{"formula": "MgTi19Zn3Rh21", "sg": "P4/mmm", "xc": "ML-DFT-r2SCAN", "daylight transmission at 10 nm thickness [%]": 26.0}
{"formula": "Y3HfCu2", "sg": "P-1", "xc": "ML-DFT-r2SCAN", "daylight transmission at 10 nm thickness [%]": 29.7}
{"formula": "CsNi2Al9", "sg": "P6/mmm", "xc": "ML-DFT-r2SCAN", "daylight transmission at 10 nm thickness [%]": 12.9}
{"formula": "Sr4La3Cu8Ru2", "sg": "C2/m", "xc": "ML-DFT-r2SCAN", "daylight transmission at 10 nm thickness [%]": 29.0}
{"formula": "BaZn10P4Ir12", "sg": "P2", "xc": "ML-DFT-r2SCAN", "daylight transmission at 10 nm thickness [%]": 22.5}
{"formula": "Sc4PdCuGa2", "sg": "Pbcn", "xc": "ML-DFT-r2SCAN", "daylight transmission at 10 nm thickness [%]": 32.1}
{"formula": "Bi4PtSb3", "sg": "P4/mmm", "xc": "ML-DFT-r2SCAN", "daylight transmission at 10 nm thickness [%]": 15.5}
{"formula": "Pd3ZnW12", "sg": "P4/mmm", "xc": "ML-DFT-r2SCAN", "daylight transmission at 10 nm thickness [%]": 15.7}
{"formula": "PdRuPt5Rh5", "sg": "P2_1", "xc": "ML-DFT-r2SCAN", "daylight transmission at 10 nm thickness [%]": 12.3}
{"formula": "CuCdS2", "sg": "P2/m", "xc": "ML-r2SCAN+rVV10", "daylight transmission at 10 nm thickness [%]": 80.0}
{"formula": "Au2PdSb", "sg": "Pmma", "xc": "ML-DFT-r2SCAN", "daylight transmission at 10 nm thickness [%]": 23.5}
{"formula": "MnNi2SbTe3Rh7", "sg": "R3m", "xc": "ML-DFT-r2SCAN", "daylight transmission at 10 nm thickness [%]": 21.7}